ML estimates for known or invented materials.

crystal; symmetry; theory; result
W(110) on CaO(110) (rock salt structure); -; ML-r²SCAN+rVV10 with HSE06 band edges; n-type SBH 1.44 eV
LaSeI; C2/m, No. 12; ML-r²SCAN; predicted band gap 2.69 eV